Q: What does ML-r2SCAN+rVV10 with HSE06 band edges give for F-43m TiCoSb(100) on P3221 SiO2(10-11), fit 2?
A: The valence band offset Ev(TiCoSb) − Ev(SiO2) is 4.0 eV.

Q: What does ML-r2SCAN+rVV10 with HSE06 band edges give for a film of Sr3SiO5(101) (P4/ncc) on Lu2O3(110) (Ia-3)?
A: The valence band offset Ev(Sr3SiO5) − Ev(Lu2O3) is 0.3 eV.

Q: What does ML-r2SCAN+rVV10 with HSE06 band edges give for I4/mmm CaO2(001) on I-42d AgAlSe2(110)?
A: The valence band offset Ev(CaO2) − Ev(AgAlSe2) is -1.0 eV.

Q: What does ML-r2SCAN+rVV10 with HSE06 band edges give for a film of ZnO(10-10) (P63mc) on C(110) (Fd-3m), lattice match 2?
A: The valence band offset Ev(ZnO) − Ev(C) is -0.7 eV.

Q: What does ML-r2SCAN+rVV10 with HSE06 band edges give for Ima2 Sr2In2O5(100) on R-3m CuAlO2(01-12)?
A: The valence band offset Ev(Sr2In2O5) − Ev(CuAlO2) is 0.4 eV.

Q: What does ML-r2SCAN+rVV10 with HSE06 band edges give for a film of ZnSiAs2(110) (I-42d) on B6O(10-11) (R-3m), lattice match 3?
A: The valence band offset Ev(ZnSiAs2) − Ev(B6O) is 0.7 eV.

Task: estimate the ML-r2SCAN+rVV10 with HSE06 band edges result for a film of SrF2(110) (Fm-3m) on AlInAs2(100) (P-4m2) [zincblende (110)], lattice match 2.
Answer: valence band offset Ev(SrF2) − Ev(AlInAs2) -5.9 eV

Task: estimate the ML-r2SCAN+rVV10 with HSE06 band edges result for a film of RbBr(110) (Fm-3m) on AgScO2(0001) (R-3m).
Answer: valence band offset Ev(RbBr) − Ev(AgScO2) -1.8 eV

Task: estimate the ML-r2SCAN+rVV10 with HSE06 band edges result for P21/c As2Se3(010) on P42/mnm MgF2(110), fit 4.
Answer: valence band offset Ev(As2Se3) − Ev(MgF2) 5.6 eV

Task: estimate the ML-r2SCAN+rVV10 with HSE06 band edges result for a film of InVO4(011) (Cmcm) on ZnS(110) (F-43m).
Answer: valence band offset Ev(InVO4) − Ev(ZnS) -2.0 eV

Task: estimate the ML-r2SCAN+rVV10 with HSE06 band edges result for a film of Y2Ti2O7(100) (Fd-3m) on Ca2NiN2(001) (I4/mmm), lattice match 2.
Answer: valence band offset Ev(Y2Ti2O7) − Ev(Ca2NiN2) -2.6 eV

Q: What does ML-r2SCAN+rVV10 with HSE06 band edges give for a film of SrWO4(001) (I41/a) on CdSe(100) (F-43m)?
A: The valence band offset Ev(SrWO4) − Ev(CdSe) is -3.0 eV.